CaTi2WO8 [C2/m], (100) surface by ML-r2SCAN -> specific surface energy 0.62 J m-2
BaSi2Sr3 [Pmc21] by ML-r2SCAN -> ε(0) 28.8
BaSc2Ti3O10 [P21/m], at 300 K by ML-r2SCAN -> lattice thermal conductivity κ_pure of isotopically pure material 3.23 W m-1 K-1
double-layer YCBr by ML-r2SCAN+rVV10 (remark: this method failed a lab check) -> ideal work of separation 0.226 J m-2
Mg12Al3Ni3Pd4 [Cmcm] by ML-r2SCAN (remark: without LO-TO splitting) -> ω_max(Γ) 359 cm^-1
melt-quenched amorphous La-Si-O (cation ratio La:Si = 54:46) by ML-r2SCAN (remark: a learned potential made the glass) -> estimated bandgap with tail states 4.50 eV
CsF4Sm [P21/c] by ML-r2SCAN (remark: without LO-TO splitting) -> ω_max(Γ) 461 cm^-1
Al2CoCr4S16V4 [P21] by ML-r2SCAN (remark: without LO-TO splitting) -> ω_max(Γ) 445 cm^-1
CaGe(AcO3)2 [R-3], at 300 K by ML-r2SCAN+U -> lattice thermal conductivity κ_pure of isotopically pure material 1.78 W m-1 K-1
CaSe [R3m] by ML-HSE06 -> optical permittivity ε_opt 4.91
BaCr2O8Sr [R-3], point defect P_Cr by ML-HSE06 (remark: further charges may be stable) -> ε(-/0) − Ev 1.58 eV
Ca-terminated CaZrO3(010) covered by Cu(111) by ML-r2SCAN+rVV10 with HSE06 band edges -> electron Schottky barrier 2.15 eV
Cd4Li3Mg6O19V3 [P-1] by ML-r2SCAN -> shear modulus G 45.0 GPa
HgTe3Zn2 [Cc] by ML-r2SCAN and r2SCAN+rVV10 -> ε(0) 13.2
La0.5Bi0.5AlO3/BiGaO3 on PbZr0.5Ge0.5O3(001) by an ML model of a dielectric-dependent hybrid + SOC (remark: this method failed a lab check) -> conduction band offset of the second layer with respect to the first layer -0.35 eV
F6LiSnTl [P3] by ML-r2SCAN -> estimated band gap Eg 4.71 eV
Cmcm Ca3VN3(001) on Fm-3m Rb2SnCl6(111), fit 2 by ML-r2SCAN+rVV10 with HSE06 band edges -> valence band offset of the film with respect to the substrate 2.90 eV
melt-quenched amorphous Si20.6Y19.8O37.6N22.1 by ML-r2SCAN (remark: a learned potential made the glass) -> estimated bandgap with tail states 3.43 eV
CdIn4Sr [Cmcm] by ML-r2SCAN -> shear modulus G 15.2 GPa
InAlAs (In fraction 0.25)/In0.125Al0.6875Ga0.1875As0.625Sb0.375 interface grown on In0.5625Al0.4375P(001) by ML-HSE06 + SOC (remark: this method failed a lab check) -> valence band offset of the first layer with respect to the second layer -0.62 eV
Mn3Al2Si3 [P-1], (001) surface by ML-PBEsol -> electron work function 4.43 eV
Cs2S [Fm-3m], S vacancy by ML-r2SCAN with HSE06 band edges (remark: further charges may be stable) -> ε(0/+) − Ev 2.44 eV
GeIrMnRh [F-43m] by ML-PBEsol -> ρ(300 K) 19.3 uOhm cm
amorphous Si56La31Ti13 oxide by an ML model of a learned potential -> mass per unit volume 3.80 g/cm3
melt-quenched amorphous iron-cobalt-boron (36 at.% Fe, 24 at.% Co and 40 at.% B) by ML-r2SCAN (remark: a learned potential made the glass; the modulus is about 15% above a fully relaxed glass's) -> Young's modulus 225 GPa
film of orthorhombic Hf3AlN(001) on tetragonal InGaAs2(112) [zincblende (110)] by ML-r2SCAN+rVV10 with HSE06 band edges (remark: this method failed a lab check) -> electron Schottky barrier -0.02 eV
AgSc–SiO2 interface by ML-r2SCAN (remark: a learned potential made the glass; this method failed a lab check) -> WF_eff 3.42 eV
trigonal HfS2(0001)/rhombohedral KLaS2(0001) junction by ML-r2SCAN+rVV10 with HSE06 band edges -> valence band offset of the film with respect to the substrate -1.19 eV
HfO1.22N0.52 deposited on InP by ML-r2SCAN with hybrid band edges (remark: a learned potential made the glass; this method failed a lab check) -> conduction band offset of the insulator with respect to the semiconductor 1.97 eV
trigonal Ge2As2Te5(0001)/α-Ti3SiC2(0001) stack by ML-r2SCAN+rVV10 (remark: this method failed a lab check) -> work of separation W_sep 2.57 J m-2
amorphous aluminum-phosphorus (62 at.% Al and 38 at.% P, mass density 2.385 g cm⁻³) by ML-r2SCAN (remark: a learned potential made the glass) -> low-frequency dielectric constant 14.9
Bi6Mo2O18Te [Pc], point defect Mo_i by ML-r2SCAN with HSE06 band edges (remark: further charges may be stable) -> ε(0/+) − Ev 2.85 eV